All values below are estimates from a machine-learned model of what the named method would give, not calculations or measurements. Some random noise has been added.

The entry for Cl(i)-S(Si) in diamond cubic silicon records the ML-predicted HSE Eb (neutral defects, energy released on pairing) as about 1.8 eV.
What does ML-predicted HSE give for the binding energy for neutral defects (energy released on pairing) of Pt on Si's site next to interstitial Sc in diamond cubic Si (Fd-3m)? 1.91 eV.
The ML-predicted HSE prediction for the binding energy Eb for neutral defects (energy released on pairing) of an O interstitial paired with a substitutional Pd dopant in diamond cubic Si (Fd-3m, no. 227) is 0.8 eV.
Result for a monovacancy with one As and three Se substituted in its first shell in diamond cubic Si (Fd-3m), ML-predicted HSE level, total binding energy (neutral cluster relative to all its separate neutral parts, positive if bound): 9.8 eV.
Turning to a vacancy decorated with two In and one Te on adjacent substitutional sites in diamond-cubic Ge (Fd-3m) (remark: all defects neutral), the ML-predicted HSE total cluster binding energy amounts to 4.6 eV.
Our ML-predicted HSE estimate of the E<sub>b</sub> (neutral pair from neutral constituents, isolated defects minus complex) for the Zn-P pair (Zn<sub>i</sub>–P<sub>Si</sub>) in zinc blende Si<sub>0.5</sub>Ge<sub>0.5</sub> (ordered alloy) is 0.7 eV.
Property: complex binding energy for neutral pair from neutral constituents (energy released on pairing); system: Sb(Ge)–H(i) in germanium; ML-predicted HSE value: about 0.7 eV.
When a monovacancy with one S and one Bi substituted in its first shell in diamond-cubic Ge (Fd-3m) is treated with ML-predicted HSE, the overall cluster binding energy (all species neutral, positive when more stable than the fully separated parts) is about 4.18 eV.
Result for the $\mathrm{Ba_{Ge}}$–$\mathrm{C_{Ge}}$ complex in diamond-cubic Ge, ML-predicted HSE level, association energy (neutral defects, positive means attraction): about 1.2 eV.
[ML-predicted HSE] The binding energy (positive if they attract) (between neutral defects) for the aluminum–fluorine complex (Al_Si–F_i) in zinc blende Si0.5Ge0.5 (an ordered alloy) is 0.9 eV.
Entry for a H_i-Cr_i pair in diamond cubic elemental silicon (Fd-3m, No. 227): ML-predicted HSE Eb (neutral pair from neutral constituents, positive if bound) = 1.70 eV.
